Surrogate-model predictions

Crystal & Theory & Remark & Result \\
\hline
I4/mmm NbGa3(101) deposited on Fm-3m Au(111) & estimated r²SCAN+rVV10 & - & work of separation (WoS) 2.72 J/m^2 \\
P4/mmm TiAlN2(001) [rock salt (100)] deposited on P-6m2 WC(10-11) & estimated r²SCAN+rVV10 & - & work of separation (WoS) 3.41 J/m^2 \\
P6/mmm NbB2(10-11) deposited on Fm-3m Ni(100) & estimated r²SCAN+rVV10 & - & work of separation (WoS) 4.01 J/m^2 \\
Ir(111) on LiYF4(101) (scheelite structure) & estimated r²SCAN+rVV10 & this method failed a lab check: a work of adhesion's change between two substrates & interfacial cleavage energy 0.56 J/m^2 \\
I4_1/a BaWO4(101) deposited on P-3m1 Ge2Sb2Te5(0001) & estimated r²SCAN+rVV10 & - & work of separation (WoS) 0.27 J/m^2 \\
P63/mmc Ti(10-11) on Pnma HfSi(210) & estimated r²SCAN+rVV10 & - & work of separation (WoS) 3.64 J/m^2 \\
Fm-3m NdSe(100) deposited on Pm-3m YbIn(110) & estimated r²SCAN+rVV10 & - & work of separation (WoS) 1.18 J/m^2 \\
Pm-3m Pd3Sn(100) deposited on I4/mmm Sr2ZnN2(001) & estimated r²SCAN+rVV10 & this method failed a lab check: work of separation & work of separation (WoS) 1.54 J/m^2 \\
I4/mmm In(101) deposited on Pm-3m Ti3AlN(110) & estimated r²SCAN+rVV10 & - & work of separation (WoS) 2.84 J/m^2 \\
Cmcm Hf3AlN(021) deposited on I4_1/amd Sn(101) & estimated r²SCAN+rVV10 & - & work of separation (WoS) 2.62 J/m^2 \\
Pm-3m RbCaF3(100) deposited on Pnma ThS2(100) & estimated r²SCAN+rVV10 & - & work of separation (WoS) 0.81 J/m^2 \\
Pnma SrRuO3(010) deposited on Fd-3m YRh2(100) & estimated r²SCAN+rVV10 & - & work of separation (WoS) 3.53 J/m^2 \\
Pnma BiCuS2(001) deposited on Pbca PdSe2(001) & estimated r²SCAN+rVV10 & - & work of separation (WoS) 0.34 J/m^2 \\
P4/mmm FePt(001) deposited on Pnnm CrB4(001) & estimated r²SCAN+rVV10 & - & work of separation (WoS) 4.62 J/m^2 \\
Fm-3m Co2FeAl(110) deposited on R-3m CaGa2As2(11-20) & estimated r²SCAN+rVV10 & this method failed a lab check: work of separation & work of separation (WoS) 2.16 J/m^2 \\
Pm-3m Pd3Sn(111) deposited on Im-3m Na(111) & estimated r²SCAN+rVV10 & - & work of separation (WoS) 1.5 J/m^2 \\
I4/mcm CuAl2(211) deposited on Pm-3m Ti3AlN(110) & estimated r²SCAN+rVV10 & - & work of separation (WoS) 3.7 J/m^2 \\
Cmcm ScGe2(010) deposited on Pbca PdS2(001) & estimated r²SCAN+rVV10 & this method failed a lab check: work of separation & work of separation (WoS) 1.42 J/m^2 \\
Pm-3n V3Si(100) deposited on I4_1/a SrWO4(001) & estimated r²SCAN+rVV10 & this method failed a lab check: work of separation & work of separation (WoS) 1.49 J/m^2 \\
Cmcm HfSi2(001) deposited on P6_3/mmc GaSe(0001) & estimated r²SCAN+rVV10 & this method failed a lab check: work of separation & work of separation (WoS) 0.36 J/m^2 \\
P-4m2 InGaSb2(001) [zincblende (100)] deposited on P4/nmm LiOH(001) & estimated r²SCAN+rVV10 & - & work of separation (WoS) 0.36 J/m^2 \\
Pm-3m Pd3Sn(111) on Fd-3m Ge(100) & estimated r²SCAN+rVV10 & this method failed a lab check: work of separation & work of separation (WoS) 2.15 J/m^2 \\
Fdd2 Y3Ge5(011) on Pm-3m ThRh3(100) & estimated r²SCAN+rVV10 & - & work of separation (WoS) 4.58 J/m^2 \\
Fm-3m RbI(100) deposited on R-3m CaCN2(01-12) & estimated r²SCAN+rVV10 & - & work of separation (WoS) 0.26 J/m^2 \\
Fd-3m Ge(111) deposited on Pnma YCuS2(001) & estimated r²SCAN+rVV10 & - & work of separation (WoS) 0.85 J/m^2 \\
Fm-3m Cu(100) deposited on P3_121 Se(10-10) & estimated r²SCAN+rVV10 & this method failed a lab check: work of separation & work of separation (WoS) 1.8 J/m^2 \\
Pm-3m Ni3Si(100) on P42/nmc ZrO2(100) & estimated r²SCAN+rVV10 & this method failed a lab check: work of separation & work of separation (WoS) 1.82 J/m^2 \\
P-62m TaN(11-20) on Pm-3m VTc(100) & estimated r²SCAN+rVV10 & - & work of separation (WoS) 5.41 J/m^2 \\
R-3m Bi(0001) on R-3 YI3(0001) & estimated r²SCAN+rVV10 & this method failed a lab check: work of separation & work of separation (WoS) 0.27 J/m^2 \\
Fm-3m Ca(100) deposited on Fm-3m YSe(100) & estimated r²SCAN+rVV10 & - & work of separation (WoS) 1.03 J/m^2 \\
I4/mmm BaO2(001) deposited on Pmn2_1 Cu2MgSiS4(010) & estimated r²SCAN+rVV10 & - & work of separation (WoS) 0.4 J/m^2 \\
Fd-3m MgCu2(110) deposited on Imm2 Cu2SnTe3(010) & estimated r²SCAN+rVV10 & - & work of separation (WoS) 1.59 J/m^2 \\